Learned estimates of DFT results for real and hypothetical materials.

ML-HSE predicts that Cd7MgO24Ti8 [I-4m2, #119] has a predicted band gap of 3.87 eV. ML-HSE gives KO5Sc3 [C2/m, #12] a predicted band gap of 5.30 eV. ML-GW (G0W0 from r2SCAN) gives Cl5Cs2IrO [Cc, #9] a predicted band gap of 3.12 eV. ML-HSE predicts that F8IrNa2Zn [P-1, #2] has a predicted band gap of 2.22 eV. ML-HSE gives Ca2F5KS2Sr2 [I4/mmm, #139] a predicted band gap of 4.28 eV. ML-HSE gives Ag2CdIn2S5 [Cm, #8] a predicted band gap of 1.10 eV. ML-G0W0 with spin-orbit coupling predicts that H7I11Mg7S7Si [P-1, #2] has a predicted band gap of 5.05 eV. ML-HSE gives Ag2As2O7Rb2 [C2/m, #12] a predicted band gap of 3.06 eV. ML-HSE gives AlRh3Sc [C2/m, #12] a predicted band gap of 0.00 eV. ML-PBE0 predicts that Cu4GeMnO6 [C2, #5] has a predicted band gap of 2.71 eV. ML-HSE predicts that BaNiS3Sc [Cmcm, #63] has a predicted band gap of 1.16 eV. ML-HSE predicts that Cs2Ga4O7 [P42/m] has a predicted band gap of 4.55 eV. ML-HSE predicts that C4H6FKN2O6S [P-1, #2] has a predicted band gap of 5.53 eV. ML-HSE gives CaSe2Zn [I-42d, #122] a predicted band gap of 3.02 eV. ML-evGW0 predicts that NaSr5GeSe5 [P21/c] has a predicted band gap of 2.71 eV. ML-HSE predicts that Ga3Ge3MgN9Ti [Cmm2, #35] has a predicted band gap of 3.47 eV. ML-HSE predicts that F16Ge6NbO3Ta [P-1, #2] has a predicted band gap of 4.13 eV. ML-HSE predicts that Na2Co(TeO4)2·4H2O [P2_1/c, #14] has a predicted band gap of 3.31 eV. ML-HSE predicts that Ba6IrIn [C2/m] has a predicted band gap of 0.00 eV. ML-QSGW predicts that CdLi2S2Se2Sn [C2, #5] has a predicted band gap of 3.73 eV. ML-HSE gives Mo2N5Y [Pnc2, #30] a predicted band gap of 1.34 eV. ML-GW (G0W0 from HSE06) predicts that KO8Re2Tl [Pmn2_1, #31] has a predicted band gap of 6.55 eV. ML-HSE predicts that O6PtSrTe [P312, #149] has a predicted band gap of 4.10 eV. ML-HSE gives LiHfTlFe3Cl14 [C2/c] a predicted band gap of 2.77 eV.